NbZn<sub>4</sub> [Imma, no. 74] by ML-r2SCAN meta-GGA -> interband ε<sub>2</sub> at 1.5 eV 21
ScZnSi<sub>2</sub> [I4<sub>1</sub>/amd, no. 141] by ML-r2SCAN meta-GGA -> interband ε<sub>2</sub> at 1.5 eV 31
Al<sub>3</sub>Si<sub>2</sub>Pd<sub>2</sub>RhO [P1, no. 1] by ML-r2SCAN meta-GGA -> interband ε<sub>2</sub> at 1.5 eV 18
chromium(III) telluride (Cr<sub>2</sub>Te<sub>3</sub>) [C2/m, no. 12] by ML-r²SCAN+rVV10 -> interband ε<sub>2</sub> at 1.5 eV 12